Rough figures, taken from calculations and perturbed at random

approximate HSE06 predicts that vanadium (V, which isn't a vacancy) on Si's site next to interstitial F in 4H-SiC (P63mc) has a binding energy (positive if they attract) (vanadium_Si(+1) + F_i(-1) → vanadium_Si–F_i(0)) of 0.38 eV.
approximate HSE06 gives one Si atom in place of a host C atom and the B_C substitutional defect side by side in diamond a defect-pair binding energy for B_C(-1) + Si_C(0) + 2 h⁺ → B_C–Si_C(+1) of 0.51 eV.
approximate HSE06 gives Zn occupying one Al site next to Zr substituting for Al in wurtzite AlN (P63mc) a binding energy, neutral complex from neutral partners of 3.86 eV.
approximate HSE06 predicts that the nearest-neighbour configuration of a vacancy left by a missing In atom and the Zr-on-In substitution in bixbyite In2O3 (Ia-3) has a pair binding energy (Zr_In(+1) + v_In(-3) → Zr_In–v_In(-2)) of 1.64 eV.
approximate HSE06 gives a C atom occupying a Ga site next to Si on the Ga site in wurtzite GaN (P63mc) a binding energy (positive if they attract) (between neutral defects) of 0.54 eV.
approximate HSE06 predicts that the Al_Ti-Sc_Ti complex in tetragonal SrTiO3 (I4/mcm) (remark: sensitive to the host's soft mode; the perfect host can distort, which the reference lacks; the host may rearrange around Al_Ti–Sc_Ti(0)) has a defect-pair binding energy for Al_Ti(+1) + Sc_Ti(-1) → Al_Ti–Sc_Ti(0) of 0.64 eV.
approximate HSE06 predicts that an extra N atom between lattice sites paired with a single S atom replacing O at nearest-neighbour distance in baddeleyite-type HfO2 (remark: S_O–N_i(-1) can rearrange into a lower defect; S_O–N_i can rearrange into a lower defect; N_i can rearrange into a lower defect; a level of S_O–N_i may be missing) has a binding energy associated with S_O(0) + N_i(-1) → S_O–N_i(-1) of 0.14 eV.
approximate HSE06 gives the Li_Mg-V_O pair in rock-salt MgO a binding energy (positive if they attract) (Li_Mg(-1) + v_O(+2) → Li_Mg–v_O(+1)) of 1.32 eV.
approximate HSE06 predicts that substitutional Sn on the Si site paired with Ga substituting for Si at nearest-neighbour distance in α-quartz SiO2 has a binding energy (positive if they attract) (Ga_Si(-1) + Sn_Si(0) → Ga_Si–Sn_Si(-1)) of -0.63 eV.
approximate HSE06 predicts that an empty Cd lattice site as a nearest neighbour of substitutional Ag on the Cd site in zinc-blende CdTe (remark: Ag_Cd–v_Cd can rearrange into a lower defect) has a pair binding energy at total charge -2 of -0.14 eV.
approximate HSE06 predicts that one Zn atom in place of a host Si atom and Sn substituting for Si on neighbouring sites in diamond cubic Si (Fd-3m) has a binding energy, neutral complex from neutral partners of 0.51 eV.
approximate HSE06 gives the nearest-neighbour configuration of the H_i defect and the O monovacancy in β-Ga2O3 (C2/m) (remark: the atom fills the vacancy) a binding energy, neutral complex from neutral partners of 0.34 eV.
approximate HSE06 predicts that F on O's site next to Mg on Zr's site in monoclinic ZrO2 (P21/c) has a binding energy of the neutral pair of 4.23 eV.
approximate HSE06 predicts that As on the B site next to interstitial H in cubic BAs (F-43m) has a pair binding energy at total charge -1 of 1.29 eV.
approximate HSE06 gives the B_Ge-F_i pair in SiGe, ordered as zinc blende (the real alloy is random) (remark: B_Ge–F_i(0) can rearrange into a lower defect; B_Ge–F_i can rearrange into a lower defect; F_i can rearrange into a lower defect) a binding energy evaluated at mid-gap of 0.38 eV.
approximate HSE06 gives a H atom at an interstitial site beside a H atom at an interstitial site in germanium a binding energy of the neutral pair of 2.47 eV.
approximate HSE06 gives beryllium at an aluminum site paired with a hydrogen interstitial in zinc-blende AlAs a binding energy at E_F = the valence band's top of 0.99 eV.
approximate HSE06 gives the first-neighbour pair formed by the Al_Zr substitutional defect and C substituting for O in HfZrO4 (Pc) (an ordered alloy) (remark: the host may rearrange around Al_Zr–C_O(+5); Al_Zr–C_O(+5) may not be converged; the host may rearrange around C_O(+6); C_O(+6) may not be converged) a complex binding energy for total charge +5 of 2.48 eV.
approximate HSE06 gives the H_i-H_i pair in hafnon (HfSiO4) a binding energy (positive if they attract) (Fermi level at the valence band's top) of -0.4 eV.
approximate HSE06 gives N at an O site paired with interstitial Cu in α-Al2O3 a stabilization energy of the pair in N_O(0) + Cu_i(+2) → N_O–Cu_i(+2) of 0.91 eV.
approximate HSE06 predicts that the N_P-P_In pair in zinc-blende InP (F-43m) has an equilibrium binding energy at the conduction band's bottom of 0.81 eV.
approximate HSE06 predicts that Hf occupying one Si site next to B substituting for Si in β-Si3N4 (remark: some electrons of B_Si–Hf_Si(-3) may be the host's own; some electrons of Hf_Si(-2) may be the host's own) has a complex binding energy for total charge -3 of -0.5 eV.
approximate HSE06 predicts that O on Se's site next to a vacancy of W in bulk 2H-WSe2 has a complex binding energy with E_F at mid-gap of 0.67 eV.
approximate HSE06 predicts that Sn on In's site next to Zn on Ga's site in InGaZnO4 (P2/m) (an ordered alloy) has a binding energy with pair and constituents neutral of 2.46 eV.